a RbBa2RhNb2O9(10-12) slab (space group P-3m1, No. 164) was studied in an ML model of the study of adsorption in HSE06+D4 (starting from r2SCAN's structures), where its adsorption energy of hydrogen from HSE06 with the D4 dispersion correction equals -1.10 eV.
Within ML-r2SCAN, the (111) surface of Ca2Pt7GaSi3 (space group I-4m2) is found to have an energy of hydrogen adsorption with the regularized-restored SCAN (r²SCAN) functional of -0.57 eV.
a Ba3Ni3Al2(010) slab (space group Cmcm, No. 63) was studied in an ML model of the study of adsorption in HSE06 (starting from r2SCAN's structures), where its HSE06 adsorption energy of COOH equals -1.95 eV.
a BeGeSi2(110) slab (space group I-42d, No. 122) was studied in ML-r2SCAN, where its energy of hydrogen adsorption with the regularized-restored SCAN (r²SCAN) functional equals -0.56 eV.
The (0001) surface of Tc3Ru (space group R-3m) was studied in ML-BEEF-vdW, on RPBE's structures, where its CO adsorption energy (BEEF-vdW) equals -1.70 eV.
Within an ML model of the study of adsorption in HSE06+D4 (starting from r2SCAN+rVV10's structures), an YAg5(0001) slab (space group P6/mmm, No. 191) is found to have a ΔE_ads(H2O) at the HSE06-D4 level of -0.77 eV.
Within an ML model of the study of adsorption in HSE06+D4 (starting from r2SCAN's structures), the (110) surface of Rh7Sb6 (space group P-1) is found to have an adsorption energy of nitrogen from HSE06 with the D4 dispersion correction of 1.10 eV.
Within an ML model of the study of adsorption in HSE06+D4 (starting from r2SCAN's structures), a Cr3VO7(101) slab (space group Pmm2, No. 25) is found to have a ΔE_ads(OH) at the HSE06-D4 level of -0.13 eV.
a MnNiCu2(101) slab (space group I-4m2, No. 119) was studied in ML-RPBE, where its nitrogen adsorption energy calculated with the RPBE functional equals 0.09 eV.
a MgV3Cu3(010) slab (space group Cmmm, No. 65) was studied in ML-r2SCAN, where its energy of hydrogen adsorption with the regularized-restored SCAN (r²SCAN) functional equals -0.26 eV.
a Zr2TaN3(102) slab (space group I4/mmm, No. 139) was studied in an ML model of the study of adsorption in HSE06 (starting from r2SCAN's structures), where its HSE06 adsorption energy of CO equals -1.60 eV.
Within ML-RPBE, a HfRuC(11-21) slab (space group P-62m, No. 189) is found to have a chlorine adsorption energy calculated with the RPBE functional of -2.18 eV.